Machine-learning estimates, not calculations

When a H_i interstitial beside substitutional nickel on the aluminum sublattice in θ-Al2O3 is calculated with surrogate HSE06, the binding energy for Ni_Al(-1) + H_i(-1) → Ni_Al–H_i(-2) is -0.09 eV. When Co_int in the +2 charge state in MgO (space group Fm-3m) (rock-salt) is calculated with ML-r2SCAN, the long-range migration barrier is 0.52 eV. We ran ML-estimated r2SCAN on interstitial Si diffusion in AlN (space group P63mc) (wurtzite, charge +2) and found that its migration barrier is 1.24 eV. We ran ML-HSE06 on the V_B-F_i pair in c-BN and found that its binding energy at E_F = mid-gap is 2.64 eV. When the 1NN complex of an interstitial O atom with an empty Hf lattice site in monoclinic HfO2 (space group P21/c) is calculated with surrogate HSE06, the binding energy of the complex formed via v_Hf(-4) + O_i(-2) → v_Hf–O_i(-6) is -0.61 eV. We ran estimated HSE06 on an interstitial N atom adjacent to Sn on the Ga sublattice in wurtzite GaN and found that its binding energy with the Fermi level at the conduction band's bottom is 0.68 eV. We ran estimated HSE06 on a nearest-neighbor pair of substitutional indium on the carbon sublattice and chlorine replacing a carbon atom in 4H-SiC and found that its complex binding energy for total charge -1 is 0.5 eV. When Zn substituting for In and the Sr_In substitutional defect side by side in bixbyite In2O3 (space group Ia-3) is calculated with ML-predicted HSE06, the neutral-state association energy is 1.11 eV. When C on Si's site next to Zn on Si's site in β-Si3N4 is calculated with ML-predicted HSE06 (remark: shallow levels aren't counted), the ε(-2/-4) − E_V is 5.06 eV. We ran ML-HSE06 on a single Co atom replacing Ge directly beside substitutional S on the Ge site in diamond-cubic Ge (space group Fd-3m) (remark: shallow levels aren't counted) and found that its charge transition level (0/-1) below the conduction band minimum is 0.11 eV. We ran surrogate r2SCAN on the +1 state of F on O moving with a neighbouring V_O in TiO2 (anatase) and found that its activation energy for migration is 2.23 eV. We ran ML-HSE06 on the C_i defect adjacent to a single Ti atom replacing Ga in beta-Ga2O3 (space group C2/m) (remark: shallow levels aren't counted) and found that its transition level above valence band (+2/+1) is 2.61 eV. When the Se_C substitutional defect with the P-on-C substitution as its nearest neighbour in diamond is calculated with ML-HSE06 (remark: shallow levels aren't counted), the position of the -1/-2 level above the VBM is 5.3 eV. When interstitial S diffusion in ZrO2 (space group P42/nmc) (tetragonal, charge -2) is calculated with ML-estimated r2SCAN, the migration barrier is 1.43 eV. We ran ML-predicted HSE06 on a S atom occupying an O site next to a Si_Zn substitution in InGaZnO4 (space group P2/m) (an ordered alloy) and found that its binding energy of the neutral pair is -0.26 eV. We ran ML-HSE06 on a nearest-neighbor pair of a Co interstitial and an extra, interstitial Be atom in diamond cubic Si (space group Fd-3m) and found that its binding energy of the pair in charge state 0 is 0.59 eV. When Mo substituting for W next to a Zn_W substitution in 2H-WSe2 (space group P63/mmc) is calculated with estimated HSE06, the equilibrium binding energy at mid-gap is -0.09 eV. We ran ML-estimated HSE06 on the Ge_Ga-N_As pair in zinc-blende GaAs and found that its binding energy associated with Ge_Ga(+1) + N_As(0) + 2 e⁻ → Ge_Ga–N_As(-1) is 0.27 eV. When Fe on Al's site next to Re on Al's site in rhombohedral LaAlO3 is calculated with ML-estimated HSE06 (remark: shallow levels aren't counted), the +3/+2 ionization level above the VBM is 2.29 eV. We ran surrogate HSE06 on a defect pair of a substitutional Sb impurity at the Al site and vanadium at an interstitial site in aluminum arsenide (remark: shallow levels aren't counted) and found that its transition level above valence band (+1/0) is 1.73 eV. We ran estimated HSE06 on the nearest-neighbour pair of a single Te atom replacing O and the N interstitial in hafnon, HfSiO4 (remark: shallow levels aren't counted) and found that its +6/+5 thermodynamic level (from VBM) is 0.09 eV.